Estimates for ideal, clean interfaces

ML-predicted r²SCAN+rVV10 gives Pnnm Pd2B(101) on Cmcm Zr3AlN(001) a work of separation of 3.59 J m⁻².

ML-predicted r²SCAN+rVV10 predicts that a hexagonal Hf(10-11)/hexagonal InN(10-10) stack (remark: this method failed a lab check: work of separation) has a work of separation of 3.92 J m⁻².